Output of a DFT surrogate for materials that may not exist (not simulated directly).

rhombohedral PdMgO3 (R3c, No. 161), neutral O vacancy, O-rich
functional: ML-DFT-r2SCAN
E_form: 2.35 eV

hexagonal SrC6Br (P-6m2, No. 187)
functional: ML-DFT-r2SCAN
enthalpy of formation: -0.46 eV/atom

amorphous silicon lanthanum magnesium titanium oxide (Si0.43La0.31Mg0.22Ti0.04O1.625)
functional: ML-DFT-HSE06
remark: a learned potential made the glass
predicted gap with tail states: 5.18 eV

a-P-As-S (9 at.% As and 4 at.% S, balance P)
functional: ML-r²SCAN+rVV10
remark: a learned potential made the glass
ΔEf: 0.05 eV/atom

W(110) coating on GeO2(0001) (quartz type)
functional: ML-r²SCAN+rVV10 with HSE06 band edges
Schottky barrier Φn: 0.83 eV

monoclinic In4Zn2Mg3 (C2/m, No. 12)
functional: ML-DFT-r2SCAN
plasma frequency ωp: 7.07 eV

β-Al0.5In0.25Ga1.25O3/β-Al0.5In0.5GaO3 on a (−201) β-Al0.5In0.25Ga1.25O3 substrate
functional: an ML model of a dielectric-dependent hybrid + spin-orbit coupling
remark: this method failed a lab check
conduction band offset Ec(β-Al0.5In0.5GaO3) − Ec(β-Al0.5In0.25Ga1.25O3): -0.13 eV

Pt(100)/1L-SnSe2 junction
functional: ML-r²SCAN+rVV10 with HSE06 band edges
remark: this method failed a lab check
Schottky barrier Φn: 0.16 eV

Pnma CaTiO3(001)/P21/m HfS3(001) heterojunction
functional: ML-r²SCAN+rVV10 with HSE06 band edges
valence band offset Ev(CaTiO3) − Ev(HfS3): -0.47 eV

a-Ti27.3Al14.7O20.9N37.1
functional: ML-r²SCAN with HSE06's shift
remark: a learned potential made the glass; this method failed a lab check
predicted Tauc gap energy ET: 3.00 eV

ScPS4 (2L)
functional: ML-r²SCAN+rVV10
remark: this method failed a lab check
work of adhesion: 0.229 J m-2

tetragonal Zn2Ba8Se7S3 (I-4, No. 82), single Zn ↔ S site swap, charge: 0
functional: ML-r²SCAN+rVV10
total energy change on exchanging the positions of two nearby atoms: 4.25 eV

tetragonal Ga4Ti5 (I4/mmm, No. 139)
functional: ML-DFT-r2SCAN
enthalpy of formation: -0.43 eV/atom

trigonal TiZr2NaSe6 (P-31m, No. 162)
functional: ML-r²SCAN+rVV10
remark: without LO-TO splitting
highest-frequency Γ mode without LO–TO splitting: 263 1/cm

cubic Cr (Pm-3n, No. 223), dilute Ba impurity
functional: ML-DFT-r2SCAN
solution energy E_sol (elemental solute reference): 6.95 eV

Sc-Ga amorphous alloy (43 at.% Ga, balance Sc, ρ = 1.373 g/cm³)
functional: ML-r²SCAN+rVV10
remark: a learned potential made the glass
Young's modulus of elasticity: 61 GPa

cubic Ca3CO (Pm-3m, No. 221)
functional: ML-r²SCAN+rVV10
bulk modulus B0: 79 GPa

rhombohedral NpMnBa3S6 (R-3c, No. 167), S vacancy
functional: ML-r²SCAN+rVV10 with HSE06 band edges
remark: further charges may be stable
(0/-1) CTL above the VBM: 2.08 eV

a-Al0.9Mg0.1O1.45/4H-SiC
functional: ML-r²SCAN with hybrid band edges
remark: a learned potential made the glass; this method failed a lab check
conduction-band offset ΔEc (Al0.9Mg0.1O1.45 minus 4H-SiC): 0.89 eV

orthorhombic Ir4Ba2Si5 (Cmcm, No. 63), Ba-site K
functional: ML-DFT-HSE06
remark: further charges may be stable
(0/-1) CTL above the VBM: 0.00 eV

orthorhombic Y2Ca5N4 (Cmce, No. 64), (100)-oriented surface
functional: an ML model of the study of adsorption in HSE06 (starting from r²SCAN's structures)
HSE06 adsorption energy of N: -0.99 eV

InGd3O6 (Pna21)
functional: ML-r²SCAN, averaged at 300 K, over all directions
average effective mass of holes: 5.9 m₀

monoclinic CuRh3Sr2Si2 (P2/m, No. 10)
functional: ML-DFT-r2SCAN
plasma frequency ωp: 3.33 eV

HgInSbTe (R3m)
functional: ML-r²SCAN+rVV10
enthalpy of formation: -0.19 eV/atom